Predictions of a model fitted to DFT for known or invented materials

ML-r2SCAN meta-GGA predicts that Au6Zn (P4/mmm) has a magnetic moment of 0.000 μB/atom.